Throughout this document, values are a machine-learned model's estimates of what the named functional would produce, not calculations or measurements. Some random noise has been added.

For a system consisting of interstitial C placed at the YRh5 (relaxed from COD 1523668)-on-Si(110) interface (remark: an idealized interface), the estimated r2SCAN segregation energy per dopant atom is about -2.7 eV.
Note on P on the Si sublattice at the Si3Ge(001) face beneath a layer of amorphous Y2Zr2O7 (remark: an idealized interface; a learned potential made the glass): interface segregation energy (lowest-energy interface site minus semiconductor bulk site) with estimated r2SCAN is -1.0 eV.
Next is a substitutional Bi atom at the interface of PdSi on SiGe(110) (remark: an idealized interface), where estimated r2SCAN puts the minimum segregation energy (interface minus semiconductor interior, at the most favourable site) at -1.17 eV.
Property: bulk-to-interface segregation energy; system: a single S atom replacing Si at the interface of SiGe(110) with an overlayer of Mo (bcc) (remark: an idealized interface); estimated r2SCAN value: -2.8 eV.
The value we adopt for the estimated r2SCAN interfacial dopant segregation energy of an extra vanadium atom between lattice sites at the interface between Sb and SiGe(110) (remark: an idealized interface) is -0.2 eV.
The estimated r2SCAN result for the segregation energy per dopant atom of Sn on a host lattice site at the junction of Y and SiGe(001) (remark: an idealized interface) is about -0.1 eV.
Estimated r2SCAN | one Zn atom in an interstitial position at the interface that Si(111) forms with Pt (remark: an idealized interface) | interface segregation energy (lowest-energy interface site minus semiconductor bulk site) | -3.5 eV
Within the estimated r2SCAN approximation, the interface segregation energy (lowest-energy interface site minus semiconductor bulk site) for an interstitial C atom at the interface between Hf2Au (relaxed from COD 1510176) and Si(110) (remark: an idealized interface) takes the value -2.64 eV.
The solute segregation energy (energy with the dopant at its preferred interface site less that with it in the semiconductor) for vanadium at an interstitial site at the interface between YGa2 and Si(001) (remark: an idealized interface), according to estimated r2SCAN, is -1.93 eV.
Modelling an interstitial Zr atom at the interface of Si(111) with an overlayer of Yb3Ge5 (remark: an idealized interface) with estimated r2SCAN, one finds that the segregation energy (best interface site versus semiconductor bulk, negative values favour pile-up) is about -0.6 eV.
